Machine-learning estimates, not calculations

{"formula": "4H-carborundum", "case": "Ni_i–F_i pair", "xc": "ML-estimated DFT-HSE06", "Eb for F_i[+] + Ni_i[+] → (F_i–Ni_i)[2+] (positive = bound) [eV]": 0.39}
{"formula": "corundum (aluminium oxide)", "case": "Mn_i–Cl_i pair", "xc": "estimated DFT-HSE06", "Eb for neutral pair from neutral constituents (positive = bound) [eV]": 2.26}
{"formula": "monoclinic HfO2", "sg": "P21/c", "case": "N on O's site next to Sc on Hf's site", "xc": "ML-estimated DFT-HSE06", "Eb for N_O[4+] + Sc_Hf[0] → (N_O–Sc_Hf)[4+] (positive = bound) [eV]": 1.66}
{"formula": "aluminium nitride", "case": "Zn_Al–Cl_N pair", "xc": "ML-DFT-HSE06", "remark": "shallow levels aren't counted", "(-/+) charge transition level above the VBM [eV]": 5.24}
{"formula": "alpha-quartz silicon dioxide", "case": "Sc_Si–Al_Si pair", "xc": "surrogate DFT-HSE06", "Eb for EF at midgap (positive = bound) [eV]": -1.26}
{"formula": "monoclinic gallia", "case": "Ga_O–C_Ga pair", "xc": "surrogate DFT-HSE06", "Eb for EF at midgap (positive = bound) [eV]": 1.44}
{"formula": "diamond cubic Si", "sg": "Fd-3m", "case": "vacancy of Si next to interstitial C", "xc": "surrogate DFT-HSE06", "Eb for V_Si[0] + C_i[0] → (V_Si–C_i)[0] (positive = bound) [eV]": 3.23}
{"formula": "β-Si3N4", "sg": "P63/m", "case": "C on Si's site next to Ta on Si's site", "xc": "ML-DFT-HSE06", "Eb for C_Si[0] + Ta_Si[0] → (C_Si–Ta_Si)[0] (positive = bound) [eV]": 1.39}
{"formula": "diamond (carbon)", "case": "Co_i–C_i pair", "xc": "ML-predicted DFT-HSE06", "Eb for neutral pair from neutral constituents (positive = bound) [eV]": 3.86}